Surrogate-model predictions

ML-predicted hybrid DFT (HSE06) predicts that a complex of Nb replacing Si and C replacing O in quartz (silica) (space group P3_221) has an Eb for C_O^{2+} + Nb_Si^{+} + h⁺ -> (C_O–Nb_Si)^{4+} (energy cost of separating the pair) of -0.69 eV.